Formula & Space group & Case & Theory & Remark & Result \\
\hline
interface of In0.3125Al0.3125Ga0.375As with GaAs (substrate: GaAs(001)) & - & - & ML-HSE06+SOC & this method failed a lab check & electron barrier from the first layer into the second -0.02 eV \\
V2Zn5GaB2 & Cm & - & ML-r2SCAN & - & plasma frequency 3.28 eV \\
AuNiPd2O6 & Cmmm & (110) slab & ML-r2SCAN & - & surface energy 1.09 J/m2 \\
amorphous 89Al2O3-11B2O3 (mol%) & - & - & ML-r2SCAN with HSE06's shift & a learned potential made the glass; this method failed a lab check & estimated Tauc gap 5.74 eV \\
Be3AlAsTe3 & P3m1 & F interstitial defect & an ML model of the study of a defect (r2SCAN+rVV10, against HSE06's band edges) & further charges may be stable & defect's formation energy in mid-gap, under the growth that favours it 1.73 eV \\
Rh3Mn on amorphous SiO2 & - & - & ML-r2SCAN & a learned potential made the glass & unrelaxed work of separation 0.70 J/m² \\
Hf47Fe3PtN25 & I4/mmm & - & ML-r2SCAN & - & estimated band gap 0.00 eV \\
ZnTe (110) with a VPt overlayer & - & - & ML-r2SCAN & - & interface energy 1.17 J/m² \\
CaRhPdAs2 & I-4m2 & - & ML-r2SCAN & - & plasma frequency 3.99 eV \\
NiZnF6 & C2/m & (11-1) slab, from the bulk band edges & ML-HSE06 & - & ionization energy 11.20 eV \\
AgBe3AlO5 & R-3m & vacancy on the Be sublattice & ML-HSE06 & further charges may be stable & transition level above valence band (0/-1) 0.56 eV \\
CsVF4·2H2O & C2/c & - & ML-r2SCAN+U and HSE06 & - & electronic permittivity 2.16 \\